ML estimates for materials that may not exist (not first-principles results):

With ML-DD-RSH-CAM, we obtain for C on O's site in K3Na3Ge2O7 in I-4m2 (remark: further charges may be stable) an ε(0/−) − E_v of 6.0 eV.

Calculations on substitutional nickel on the molybdenum site (Ni_Mo) in MoS2 in #194 with ML-DFT-HSE06 (remark: further charges may be stable) yield an ε(0/−) − E_v of 0.6 eV.

With ML-DFT-HSE06, we obtain for P on Si's site in Cu2CdSiSe2S2 in C2 (remark: further charges may be stable) an ε(0/−) − E_v of 1.7 eV.

With ML-r²SCAN with HSE06 band edges, we obtain for O on P's site in HgPbP14 in Pnma (remark: further charges may be stable) an ε(0/−) − E_v of 1.4 eV.

With ML-DFT-HSE06, we obtain for Mg on In's site in InAs in F-43m (remark: further charges may be stable) an ε(0/−) − E_v of 0.0 eV.

With ML-r²SCAN with HSE06 band edges, we obtain for the sulfur vacancy (V_S) in FeBi4S7 in #12 (remark: further charges may be stable) an ε(0/−) − E_v of 1.1 eV.

With ML-r²SCAN with HSE06 band edges, we obtain for substitutional germanium on the arsenic site (Ge_As) in KAsF6 in #166 (remark: further charges may be stable) an ε(0/−) − E_v of 3.5 eV.

Calculations on a lanthanum-on-tellurium antisite defect (La_Te) in Y3LaTe4O18 in #63 with ML-r²SCAN with HSE06 band edges (remark: further charges may be stable) yield an ε(0/−) − E_v of 1.3 eV.

With ML-r²SCAN+rVV10 with HSE06 band edges, we obtain for the tellurium vacancy (V_Te) in HgAg2SiTe2Se2 in #8 (remark: further charges may be stable) an ε(0/−) − E_v of 0.6 eV.

Calculations on substitutional nitrogen on the tellurium site (N_Te) in HgCu2SiTe3Se in #8 with ML-DFT-HSE06 (remark: further charges may be stable) yield an ε(0/−) − E_v of 0.0 eV.

Calculations on substitutional nickel on the carbon site (Ni_C) in Al2MgC2 in #164 with ML-r²SCAN with HSE06 band edges (remark: further charges may be stable) yield an ε(0/−) − E_v of 1.3 eV.

With ML-r²SCAN with HSE06 band edges, we obtain for F vacancy in Na5Sm4Si4O16F in I-4 (remark: further charges may be stable; 4f levels left out) an ε(0/−) − E_v of 5.8 eV.

Calculations on the sulfur vacancy (V_S) in NbAg7S6 in #7 with ML-DD-RSH-CAM (remark: further charges may be stable) yield an ε(0/−) − E_v of 1.8 eV.

With ML-r²SCAN+rVV10 with HSE06 band edges, we obtain for substitutional nitrogen on the selenium site (N_Se) in SnCdAg2SeS3 in #8 (remark: further charges may be stable) an ε(0/−) − E_v of 0.6 eV.

With ML-r²SCAN with HSE06 band edges, we obtain for substitutional boron on the silicon site (B_Si) in Be2Si2As3P in #5 (remark: further charges may be stable) an ε(0/−) − E_v of 0.0 eV.

With ML-r²SCAN with HSE06 band edges, we obtain for substitutional gallium on the germanium site (Ga_Ge) in Zn2GeTiN4 in #82 (remark: further charges may be stable) an ε(0/−) − E_v of 0.4 eV.

Calculations on substitutional antimony on the sulfur site (Sb_S) in RhBiS in #198 with ML-DFT-HSE06 (remark: further charges may be stable) yield an ε(0/−) − E_v of 0.0 eV.

With ML-r²SCAN with HSE06 band edges, we obtain for an oxygen interstitial (O_i) in SnZr2O6 in #162 (remark: further charges may be stable) an ε(0/−) − E_v of 2.5 eV.

Calculations on substitutional lithium on the cadmium site (Li_Cd) in CdK2O2 in #60 with ML-r²SCAN with HSE06 band edges (remark: further charges may be stable) yield an ε(0/−) − E_v of 1.4 eV.

Calculations on substitutional nitrogen on the sulfur site (N_S) in TiS2 in #164 with ML-DFT-HSE06 (remark: further charges may be stable) yield an ε(0/−) − E_v of 0.0 eV.

Calculations on the radium vacancy (V_Ra) in Sn2Ra5P6 in #55 with ML-r²SCAN+rVV10 with HSE06 band edges (remark: further charges may be stable) yield an ε(0/−) − E_v of 0.2 eV.

Calculations on substitutional hydrogen on the antimony site (H_Sb) in SbAsO4 in #11 with ML-DFT-HSE06 (remark: further charges may be stable) yield an ε(0/−) − E_v of 1.8 eV.

With ML-r²SCAN with HSE06 band edges, we obtain for the arsenic vacancy (V_As) in YSr4CsAs4 in #14 (remark: further charges may be stable) an ε(0/−) − E_v of 2.0 eV.

With ML-DFT-HSE06, we obtain for substitutional nitrogen on the oxygen site (N_O) in SeO2 in #43 (remark: further charges may be stable) an ε(0/−) − E_v of 1.8 eV.